Approximate values: calculated results with some random noise added.

Modelling migration of the Sc_{La}–V_{La} pair in trigonal La₂O₃ (P3̄m1, #164, hexagonal, charge state -3) with approximate HSE06, one finds that the E_m in the (0 0 1) plane is 2.07 eV.
Checked the approximate HSE06 binding energy (E_F at the CBM, energy released on pairing) for a complex of fluorine at an interstitial site and lithium substituting for gallium in wurtzite GaN (P6₃mc, #186) (remark: Li_Ga–F_i can rearrange into a lower defect; F_i can rearrange into a lower defect) and got about -0.67 eV.
In the approximate r2SCAN description of a complex of tin substituting for gallium and silicon substituting for gallium in wurtzite GaN (remark: at or just beyond a band edge in HSE06), the ε(2+/0) − E_v is 2.93 eV.
Modelling the GaAs/Ge(110) heterojunction with Na incorporated interstitially at the interface (areal density 1.46 × 10¹⁴ cm⁻²) with approximate r2SCAN, one finds that the energy difference, interstitial in the Ge interior minus principal interface site is 0.13 eV.
When P63/mmc AuSn(10-11) on P4/nmm SrHBr(001) (remark: this method failed a lab check: a barrier's change between two metals on one substrate) is treated with approximate r2SCAN+rVV10 with HSE06 band edges, the hole barrier height is 1.8 eV.
Property: ε(3+/2+) − E_v; system: a complex of strontium substituting for lanthanum and nitrogen substituting for oxygen in hexagonal La₂O₃ (remark: the host may rearrange around N_O–Sr_La(+2)); approximate PBE0 value: 2.5 eV.
The table lists the approximate r2SCAN E_seg,min for lead in ruthenium at 400 K as -1.0 eV.
The entry for Fm-3m PbS(100) on P63/mmc MoTe2(0001) records the approximate r2SCAN+rVV10 with HSE06 band edges conduction-band offset (PbS minus MoTe₂) as 0.12 eV.
